# Values estimated by a neural network

O8 P2 Sn1 V1 (space group P21/m) by ML-r2SCAN+U → hole eff. mass 21 m0
Ge3 Ni1 Pt5(109) surface (space group I4mm) by ML-r²SCAN → r²SCAN ΔE_ads(O) 0.7 eV